an ML model of a learned potential gives melt-quenched amorphous Ge24S76 a dens. of 2.27 g/cc.
ML-r2SCAN gives ZrZn6Ag3Sn2Pt15 (No. 123) a plasma frequency ω_p of 4.40 eV.
ML-r2SCAN gives Nb2Cu3P2O13 (No. 51) an estimated band gap of 1.11 eV.
ML-r2SCAN+rVV10 predicts that melt-quenched amorphous 77Ta2O5·23Bi2O3 (remark: a learned potential made the glass) has a modulus of elasticity of 80 GPa.
ML-r2SCAN with HSE06 band edges gives TiP/Ga2AsP (001) (remark: this method failed a lab check) an n-SBH of 1.05 eV.
ML-r2SCAN predicts that SrTiPt2 (No. 123) has a plasma frequency ω_p of 4.11 eV.
ML-HSE06 gives the (010) facet of Ba2BeAs2 (No. 72) (from the bulk band edges) an ionization energy of 2.72 eV.
ML-r2SCAN with HSE06 band edges gives NbPt2 on AlP(001) (remark: this method failed a lab check) an n-SBH of 0.79 eV.
ML-r2SCAN predicts that Ti3Au/4H-SiC (000-1) has an interface energy of 1.23 J/m2.
an ML model of a dielectric-dependent hybrid + SOC predicts that NaTa0.25Sb0.75O3/SrZr0.5Sn0.5O3 on SrTiO3(001) (remark: this method failed a lab check) has a valence-band edge of the first layer above that of the second layer of -0.10 eV.
ML-r2SCAN+rVV10 gives melt-quenched amorphous 20.8Al2O3·18.1P2O5·30.6CaO·30.6SiO2 (remark: a learned potential made the glass) a modulus of elasticity of 70 GPa.
ML-r2SCAN+rVV10 predicts that cubic Mo3Si (100)/cubic Co2MnSi (110) (remark: this method failed a lab check) has a work of separation of 4.34 J/m2.